According to ML-r2SCAN+U, Li2 Na1 O12 V3 Zn3 in P21/c has an incompressibility of 60 GPa.
According to an ML model of a dielectric-dependent hybrid with spin–orbit coupling, the interface of β-Al1.5In0.5O3 with β-Al0.25In0.5Ga1.25O3, (010) orientation, at the in-plane lattice constant of β-In0.25Ga1.75O3 (remark: this method failed a lab check) has an E_v(β-Al1.5In0.5O3) - E_v(β-Al0.25In0.5Ga1.25O3) of -0.35 eV.
At the ML model of the study of a defect (r2SCAN, against HSE06's band edges) level, the point defect H_i in O3 Sr1 Ti1 in Pm-3m (remark: further charges may be stable) shows an E_f(defect) at E_F = (E_V + E_C)/2 for the most favorable chemical potentials of 0.45 eV.
At the ML-r2SCAN+rVV10 with HSE06 band edges level, Sb2Se3(100) [Pnma] on Ca3BiN(100) [Pm-3m], lattice match 2 shows an E_v(Sb2Se3) - E_v(Ca3BiN) of -1.44 eV.
According to ML-HSE06 with spin–orbit coupling, the interface of In0.4375Ga0.5625As with AlAs0.875P0.125, (110) orientation, at the in-plane lattice constant of ZnS0.375Te0.625 (remark: this method failed a lab check) has an E_v(In0.4375Ga0.5625As) - E_v(AlAs0.875P0.125) of 0.53 eV.
At the ML-DFT (r2SCAN) level, ErH2 on InGaP2(110) shows a γ_int of -0.10 J/m².
According to ML-DFT (r2SCAN), Zr4In7Sn in Pnma has a predicted VBM–CBM gap of 0.00 eV.
At the ML-DFT (r2SCAN) level, a dilute Y dopant in Au shows a ΔH_sol (elemental solute reference) of -2.72 eV.